At the ML-r2SCAN level, B solute in Al at 700 K shows a ΔG$_{seg}$ at grain boundaries of -0.78 eV.
At the ML-r2SCAN level, a-SiO$_{2}$/(Lu,Ba)O$_{x}$/a-HfO$_{2}$ (Lu:Ba = 75:25 in the interlayer) (remark: a learned potential made the glass; this method failed a lab check; the HfO2 is largely crystalline) shows a threshold voltage shift of -0.580 V.